Machine-learning estimates, not calculations

Within surrogate r2SCAN+rVV10, P63/mmc Zr2InN(0001) on Fm-3m PbSe(111) (remark: this method failed a lab check: work of separation) is found to have a work of separation of 1.94 J/m².

Within surrogate r2SCAN+rVV10, PdCu$_3$ (110) with a TiH$_2$ (112) overlayer is found to have a work of separation of 2.68 J/m².

Within surrogate r2SCAN+rVV10, Sn(100) on Y-ended YB2(11−21) (aluminium diboride structure) (remark: this method has passed no lab check, and failed one on pairs that react) is found to have a work of separation of 1.86 J/m².

P42/mnm MgF2(110) on Fm-3m ZrO2(111) was studied in surrogate r2SCAN+rVV10, where its work of separation equals 0.85 J/m².

NaH (100) with a PmPo (100) overlayer was studied in surrogate r2SCAN+rVV10 (remark: this method failed a lab check: work of separation), where its work of separation equals 0.55 J/m².

Within surrogate r2SCAN+rVV10, Pnma MoO3(100) on Fm-3m CdF2(111) is found to have a work of separation of 0.18 J/m².

a film of TiO2(110) (P4_2/mnm) on RbLaS2(10-14) was studied in surrogate r2SCAN+rVV10, where its work of separation equals 0.58 J/m².

Within surrogate r2SCAN+rVV10, Pm-3n Nb3Sn(111) on I4/mmm TiGa3(001) is found to have a work of separation of 3.29 J/m².